ML estimates (not calculations).

AlₓGa₁₋ₓAs (x = 0.1875)/AlAs₁₋ₓPₓ (x = 0.5) heterostructure on a (001) GaAs substrate by ML-HSE06+SOC (remark: this method failed a lab check) => barrier height for electrons going from Al₀.₁₈₇₅Ga₀.₈₁₂₅As to AlAs₀.₅P₀.₅ -0.3 eV
NdSe(100)/CaCd₂P₂(0001) interface by ML-r2SCAN+rVV10 with HSE06 band edges (remark: this method failed a lab check; 4f levels left out) => barrier height ΦBn 0.4 eV
Si₈IrRh₇Se₄ (010) (space group Pbcn) by ML-r2SCAN+rVV10 => surface energy σ 0.8 J m-2
InYbSi₂O₇ (space group C2) by ML-HSE06 => high-frequency dielectric constant 3.0
Y₅Cu₄Te₉C₄ (space group P2₁/m) by ML-r²SCAN => room-temperature resistivity 62 μΩ cm
NiPdGe (space group P4/nmm) by ML-r²SCAN => direction-averaged coefficient of linear thermal expansion (CLTE) at 300 K 12 ppm/°C
MoSi₂(001)/TiO₂(100) [P4₂/mnm] interface by ML-r2SCAN+rVV10 with HSE06 band edges (remark: this method failed a lab check) => barrier height ΦBn 0.5 eV
InC₄OF₅ (space group P-1) by ML-r²SCAN => modulus of elasticity in shear 4.8 GPa